Estimated by a model fitted to DFT

monoclinic ZrO2 in P21/c, Ba on Zr's site next to Sr on Zr's site; ML-estimated DFT-HSE06 (remark: shallow levels aren't counted); (0/2-) CTL above the VBM: 1.59 eV
AlN in P63mc, vanadium migration by the interstitial mechanism, wurtzite, charge +3; ML-estimated DFT-HSE06; migration barrier: 2.1 eV
Cu2O in Pn-3m, Ca on Cu's site next to a vacancy of O; ML-estimated DFT-HSE06; binding energy Eb (Ca_{Cu}^1- + V_{O}^0 -> (Ca_{Cu}–V_{O})^1-, positive means attraction): 0.36 eV
α-quartz GeO2 in P3121, interstitial vanadium diffusion, 5+ charge state; ML-predicted DFT-HSE06; migration barrier: 1.19 eV
InP, pair made of In-site Si and an interstitial Cu atom; estimated DFT-HSE06; binding energy Eb (Si_{In}^1+ + Cu_{i}^1+ -> (Si_{In}–Cu_{i})^2+, positive means attraction): -0.26 eV
alpha-quartz SiO2 in P3221, Be on Si's site next to S on O's site; estimated DFT-HSE06 (remark: shallow levels aren't counted); (1+/0) CTL above the VBM: 2.3 eV
InGaZnO4 in P2/m, Hf on Zn's site next to Si on Zn's site, an ordered alloy; surrogate DFT-HSE06; binding energy Eb (neutral pair from neutral constituents, positive means attraction): -0.72 eV
4H-SiC in P63mc, Cl on C's site next to Te on C's site; ML-predicted DFT-HSE06 (remark: shallow levels aren't counted); (3+/2+) CTL above the VBM: 1.81 eV
polar orthorhombic HfO2 in Pca21, pair made of Hf-site Ta and an interstitial Cr atom; surrogate DFT-HSE06 (remark: shallow levels aren't counted); (3-/4-) CTL above the VBM: 5.4 eV
wurtzite GaN in P63mc, Hf on Ga's site next to Mn on Ga's site; estimated DFT-HSE06; binding energy Eb (neutral pair from neutral constituents, positive means attraction): 2.22 eV
C in Fd-3m, O on C's site next to interstitial Cl; ML-predicted DFT-HSE06; binding energy Eb (EF at midgap, positive means attraction): 4.23 eV
h-BN, pair made of B-site Sc and B-site Sn; ML-estimated DFT-HSE06; binding energy Eb (neutral pair from neutral constituents, positive means attraction): 0.53 eV
CdTe, pair made of a Te-site vacancy and an interstitial Li atom; ML-predicted DFT-HSE06; binding energy Eb (EF at the CBM, positive means attraction): 0.34 eV
GaAs, pair made of Ga-site Al and As-site F; estimated DFT-HSE06 (remark: shallow levels aren't counted); (0/2-) CTL above the VBM: 1.28 eV
MgO, pair made of Mg-site La and an interstitial Cl atom; estimated DFT-HSE06; binding energy Eb (EF at midgap, positive means attraction): 0.28 eV
zinc blende BAs, pair made of B-site Be and B-site Ga; surrogate DFT-HSE06; binding energy Eb (Be_{B}^1- + Ga_{B}^0 + h⁺ -> (Be_{B}–Ga_{B})^0, positive means attraction): 0.1 eV
Si, pair made of substitutional Ag and an interstitial Mn atom; ML-DFT-HSE06; binding energy Eb (Ag_{Si}^0 + Mn_{i}^1+ -> (Ag_{Si}–Mn_{i})^1+, positive means attraction): 1.4 eV
cubic Sc2O3 in Ia-3, Te on O's site next to interstitial C; ML-predicted DFT-HSE06; binding energy Eb (Te_{O}^4+ + C_{i}^4+ -> (Te_{O}–C_{i})^8+, positive means attraction): -2.5 eV
GaSb, pair made of Ga-site Cu and Ga-site Sc; estimated DFT-HSE06 (remark: shallow levels aren't counted); (0/1-) CTL above the VBM: 0.11 eV
Si2N2O in Cmc21, Zn on Si's site next to a vacancy of Si; surrogate DFT-HSE06; binding energy Eb (Zn_{Si}^2- + V_{Si}^2- -> (Zn_{Si}–V_{Si})^4-, positive means attraction): -1.22 eV
cubic Y2O3 in Ia-3, pair made of O-site N and Y-site Ta; ML-predicted DFT-HSE06 (remark: shallow levels aren't counted); (1+/0) CTL above the VBM: 4.85 eV
romarchite (SnO), pair made of O-site C and Sn-site Si; ML-estimated DFT-HSE06; binding energy Eb (EF at the CBM, positive means attraction): 0.51 eV
fluorite-type CaF2 in Fm-3m, interstitial vanadium diffusion, 2+ charge state; estimated DFT-r2SCAN; migration barrier: 2.27 eV
beta-Ga2O3, pair made of antisite Ga on the O sublattice and Ga-site Sn; ML-DFT-HSE06; binding energy Eb (neutral pair from neutral constituents, positive means attraction): 1.83 eV